Calculated results with some random noise added

| Formula | Space group | System | Theory | Remark | Result |
|---|---|---|---|---|---|
| baddeleyite (ZrO2) | - | 1NN complex of Y on the Zr sublattice with a single Ge atom replacing Zr | approximate HSE06 | - | binding energy for E_F pinned at mid-gap 0.65 eV |
| HfZrO4 | Pc | substitutional La on the Zr sublattice next to N in place of one O atom, an ordered alloy | approximate HSE06 | - | binding energy (positive if they attract) (La_Zr(-1) + N_O(+1) → La_Zr–N_O(0)) 0.24 eV |
| β-Si3N4 | - | B substituting for Si next to substitutional B on the Si site | approximate HSE06 | the host may rearrange around B_Si–B_Si(+1) | fixed-charge binding energy (q = +1) 1.89 eV |
| 4H-SiC | - | extra, interstitial fluorine atom beside a carbon interstitial | approximate HSE06 | - | transition level below conduction band (-2/-3) -0.01 eV |
| hafnon, HfSiO4 | - | H_i defect directly beside a vacancy left by a missing O atom | approximate HSE06 | - | pair binding energy at total charge -3 0.79 eV |
| zinc-blende CdTe | - | K atom at an interstitial site in charge state +1 | approximate HSE06 | - | migration barrier (in all three dimensions) 1.11 eV |
| wurtzite AlN | - | Be on Al's site next to Y on Al's site | approximate HSE06 | - | binding energy when E_F lies at mid-gap -0.12 eV |
| α-quartz SiO2 | - | Mg occupying one Si site next to interstitial Na | approximate HSE06 | the host may rearrange around Mg_Si–Na_i(-3); Mg_Si–Na_i(-3) may not be converged; at or just beyond a band edge in HSE06 | transition level above valence band (-1/-3) 8.41 eV |
| germanium | - | Al in place of one Ge atom paired with Al substituting for Ge | approximate HSE06 | - | -1/-2 ionization level above the VBM 0.59 eV |
| cubic GaAs | - | complex of Mg in place of one Ga atom and a missing As atom | approximate HSE06 | v_As can rearrange into a lower defect | binding energy of the complex formed via Mg_Ga(-1) + v_As(0) → Mg_Ga–v_As(-1) 0.43 eV |
| alpha-Al2O3 | - | single O vacancy as a nearest neighbour of Hf at a site normally held by Al | approximate HSE06 | - | ε(+3/+2) − E_V 2.53 eV |
| monoclinic HfO2 | P21/c | Al_Hf-F_i pair | approximate HSE06 | Al_Hf–F_i(0) can rearrange into a lower defect; Al_Hf–F_i can rearrange into a lower defect; the host may rearrange around F_i(0); F_i can rearrange into a lower defect | E_B (neutral) 2.13 eV |
| diamond cubic Si | Fd-3m | substitutional Al on the Si site immediately neighbouring Pt at a site normally held by Si | approximate HSE06 | - | binding energy of the +1 complex 0.89 eV |
| ZnTe | - | Li on Zn moving with a neighbouring V_Zn in charge state -3, zinc-blende | approximate r2SCAN | The guest and the vacancy have formal charges of one sign, so they may repel, and be kept together only by the definition | long-range migration barrier (in all three dimensions) 0.91 eV |
| wurtzite GaN | - | Li_Ga-Zn_Ga complex | approximate HSE06 | - | binding energy of the pair in charge state -3 -0.81 eV |
| zinc-blende GaP | F-43m | Si at a site normally held by Ga and the Si-on-Ga substitution side by side | approximate HSE06 | - | binding energy (positive if they attract) (Si_Ga(+1) + Si_Ga(+1) + 2 e⁻ → Si_Ga–Si_Ga(0)) 0.55 eV |
| bulk hexagonal BN | - | interstitial S [0] | approximate r2SCAN | - | migration enthalpy (within the (0 0 1) plane) 0.02 eV |
| rhombohedral LaAlO3 | - | first-neighbour pair formed by the Sr-on-La substitution and a single La vacancy | approximate HSE06 | Sr_La–v_La(0) has rearranged away from the named sites; the host may rearrange around Sr_La–v_La(0) | stabilization energy of the pair in Sr_La(-1) + v_La(+1) → Sr_La–v_La(0) 0.65 eV |
| A-La2O3 | - | single H interstitial adjacent to the La vacancy | approximate HSE06 | - | ε(-2/-4) referenced to the valence band edge 3.87 eV |
| YF3 | Pnma | palladium migration by the interstitial mechanism, orthorhombic, charge +2, unpaired electrons: 2 | approximate r2SCAN | If the spin changes on the way, to 0 unpaired electrons, the barrier in HSE06 could be as low as 1.63 eV | long-range migration barrier (along [0 1 0]) 1.79 eV |
| InGaZnO4 | P2/m | 1NN complex of one N atom in place of a host O atom with a vacancy on the Ga sublattice, an ordered alloy | approximate HSE06 | the host may rearrange around N_O–v_Ga(+2); the host may rearrange around v_Ga(0); v_Ga can rearrange into a lower defect | binding energy (positive if they attract) (Fermi level at mid-gap) 4.6 eV |
| monoclinic Ga2O3 | - | V_O defect paired with the Zr-on-Ga substitution at nearest-neighbour distance | approximate HSE06 | - | binding energy associated with Zr_Ga(+1) + v_O(0) + e⁻ → Zr_Ga–v_O(0) -0.3 eV |
| SiGe, ordered as zinc blende (the real alloy is random) | - | V_Ge-H_i pair | approximate HSE06 | v_Ge–H_i(0) can rearrange into a lower defect; v_Ge(-1) can rearrange into a lower defect | binding energy of the complex formed via v_Ge(-1) + H_i(+1) → v_Ge–H_i(0) 2.2 eV |
| rutile TiO2 | P42/mnm | nearest-neighbor pair of interstitial hydrogen and niobium substituting for titanium | approximate HSE06 | sensitive to the host's soft mode | transition level above valence band (+2/0) 3.19 eV |